Provenance: each value below was estimated by a machine-learned model emulating the named method, and none was calculated or measured. Some random noise has been added.

Using ML-predicted r2SCAN meta-GGA, we find that the segregation energy per atom (most stable interface position minus a position inside the semiconductor) for Mo₃Ge (A15) on SiGe (110) with As at a site normally held by Si at the interface (remark: an idealized interface) is -0.7 eV.
With exchange and correlation described by ML-predicted HSE06 hybrid DFT, the total neutral-cluster binding energy for a vacancy decorated with one Se and two B on adjacent substitutional sites in Si is 3.9 eV.
We report the ML-predicted HSE06 hybrid DFT Eb (neutral pair from neutral constituents, energy released on pairing) for the In_Hf–Sb_O pair in zircon-type HfSiO₄ as 3.0 eV.
The defect binding energy (pair and separate parts all uncharged, positive means bound) that ML-predicted HSE06 hybrid DFT assigns to an extra Mn atom on the monolayer and O at a site normally held by Se on neighbouring sites in WSe₂ monolayer is 1.69 eV.
With ML-predicted r2SCAN meta-GGA, the segregation energy (best interface site versus semiconductor bulk, negative values favour pile-up) for the Sc_i defect at the ZrSi₂/Ge (111) interface (remark: an idealized interface) is -2.20 eV.
Here the overall binding energy for a vacant site bordered by one Mg and three Sb in substitutional positions in diamond-cubic Ge (Fd-3m) (remark: all defects neutral) is given by ML-predicted HSE06 hybrid DFT as 6.67 eV.
For interstitial sodium neighboring substitutional bromine on the tellurium site (Na$_\text{i}$–Br$_\text{Te}$) in zinc-blende CdTe, ML-predicted HSE06 hybrid DFT gives the binding energy E$_{b}$ for neutral pair from neutral constituents (positive means attraction) as 0.58 eV.
The ML-predicted r²SCAN+rVV10 relaxed work of separation (impurity left on the energetically preferred surface) for Pd (111) on SrSnO₃ (001) with a sheet density of 2.2e14 N atoms per cm² where the two meet (remark: this method failed a lab check: a work of adhesion's change between two substrates) is 1.4 J m-2.
The ML-predicted r2SCAN meta-GGA data give the solute segregation energy (energy with the dopant at its preferred interface site less that with it in the semiconductor) for As on the Si sublattice at the boundary between Si (111) and a film of Nb₃In (remark: an idealized interface) as about -0.7 eV.
The ML-predicted r²SCAN+rVV10 number for the relaxed work of separation of an interface holding N impurities at 5.8e14 cm⁻² between Rh (001) and PdCoO₂ (01-12) (remark: this method has passed no lab check, and failed one on pairs that react) is 1.6 J m-2.
